Surrogate-model predictions

1. Sr3BiN(110)/rhombohedral GeTe(11-20): ML-predicted r2SCAN+rVV10 work per unit area to separate the interface into two free surfaces 0.98 J/m²
2. Fe(110) in contact with YOF(0001): ML-predicted r2SCAN+rVV10 (remark: this method failed a lab check: a work of adhesion's change between two substrates) reversible work per unit area to separate the interface into two free surfaces 0.63 J/m²
3. MoSi2(001)/Y2GeO5(110): ML-predicted r2SCAN+rVV10 (remark: this method failed a lab check: work of separation) work per unit area to separate the interface into two free surfaces 1.72 J/m²
4. ZnGa2S4(100)/GeAsSe(001): ML-predicted r2SCAN+rVV10 work per unit area to separate the interface into two free surfaces 0.23 J/m²
5. LaS(100)/Mg3Sb2(10-11): ML-predicted r2SCAN+rVV10 (remark: this method failed a lab check: work of separation) work per unit area to separate the interface into two free surfaces 0.89 J/m²
6. tetragonal YSi2(001)/Ni3Se2(10-11): ML-predicted r2SCAN+rVV10 work per unit area to separate the interface into two free surfaces 1.31 J/m²
7. NbGa3(001)/CaO(100): ML-predicted r2SCAN+rVV10 (remark: this method failed a lab check: work of separation) work per unit area to separate the interface into two free surfaces 0.59 J/m²
8. P63/mmc Mo2GaC(0001) on P21 Te2O5(100): ML-predicted r2SCAN+rVV10 (remark: this method failed a lab check: work of separation) work per unit area to separate the interface into two free surfaces 3.68 J/m²
9. ZrSi(111)/Ir(100): ML-predicted r2SCAN+rVV10 work per unit area to separate the interface into two free surfaces 4.9 J/m²
10. I4mm BaSrTi2O6(100) [perovskite (110)] on P21/c Ca3WO6(10-1): ML-predicted r2SCAN+rVV10 work per unit area to separate the interface into two free surfaces 1.61 J/m²
11. ZrRh3(111)/Nb(111): ML-predicted r2SCAN+rVV10 work per unit area to separate the interface into two free surfaces 4.57 J/m²
12. W2B(101)/InSb(110): ML-predicted r2SCAN+rVV10 (remark: this method failed a lab check: work of separation) work per unit area to separate the interface into two free surfaces 2.42 J/m²
13. WP2(010)/Sn(100): ML-predicted r2SCAN+rVV10 work per unit area to separate the interface into two free surfaces 1.16 J/m²
14. Nb(110)/WSi2(101): ML-predicted r2SCAN+rVV10 work per unit area to separate the interface into two free surfaces 4.33 J/m²
15. A15 W(110)/Ta2Te3(20-1): ML-predicted r2SCAN+rVV10 work per unit area to separate the interface into two free surfaces 1.56 J/m²
16. Cmcm ZrSi(010) on Pnma Ir2Si(001): ML-predicted r2SCAN+rVV10 work per unit area to separate the interface into two free surfaces 3.84 J/m²